* tetragonal MnNi<sub>15</sub>Zn<sub>4</sub> in #123: ML-r2SCAN plasma frequency 4.60 eV
* La7Zr7Cd7FePt in P63/mmc: ML-r2SCAN plasma energy in r2SCAN 1.84 eV